Predictions of a model fitted to DFT for materials that may not exist (not calculations).

- C₁₄H₁₁N₃O₄ (space group No. 4): ML-r²SCAN electronic band gap at the r2SCAN level without SOC 2.2 eV
- RbAs₄O₆I (space group No. 191): ML-r²SCAN electronic band gap at the r2SCAN level without SOC 3.1 eV
- V₁₄FeH₂₉C₂₂N₃O₈ (space group No. 148): ML-r²SCAN electronic band gap at the r2SCAN level without SOC 0.5 eV
- Sr₂InLiAs₂ (space group No. 2): ML-r²SCAN electronic band gap at the r2SCAN level without SOC 0.8 eV
- La₂NICl₂ (space group No. 12): ML-r²SCAN electronic band gap at the r2SCAN level without SOC 2.4 eV
- BaAs2O6 (space group P21/c): ML-r²SCAN electronic band gap at the r2SCAN level without SOC 3.5 eV
- Tl₃OCl (space group No. 1): ML-r²SCAN electronic band gap at the r2SCAN level without SOC 1.5 eV
- Bi5V3O15 (space group Pnc2): ML-r²SCAN electronic band gap at the r2SCAN level without SOC 2.5 eV
- Ba₂Zn₃As₂O₂ (space group No. 139): ML-r²SCAN electronic band gap at the r2SCAN level without SOC 0.6 eV
- Nd₂Ge₃O₉ (space group No. 2): ML-r²SCAN (remark: 4f levels left out) electronic band gap at the r2SCAN level without SOC 4.0 eV
- La₂NaRhH₆ (space group No. 164): ML-r²SCAN electronic band gap at the r2SCAN level without SOC 0.6 eV
- K3TlCr2O8 (space group P21): ML-r²SCAN electronic band gap at the r2SCAN level without SOC 2.7 eV
- Li₂MgSiTe₄ (space group No. 121): ML-r²SCAN electronic band gap at the r2SCAN level without SOC 1.7 eV
- BaCaGdNbO6 (space group P222): ML-r²SCAN electronic band gap at the r2SCAN level without SOC 3.7 eV
- Sr₂Nb₂O₇ (space group No. 12): ML-r²SCAN electronic band gap at the r2SCAN level without SOC 4.8 eV
- Ga₂Te₆S₃ (space group No. 85): ML-r²SCAN electronic band gap at the r2SCAN level without SOC 0.9 eV